Formula	Space group	Theory	ΔHf [eV atom⁻¹]
NaNb3O8 (sodium triniobate)	P21/c, #14	ML-r2SCAN meta-GGA	-2.9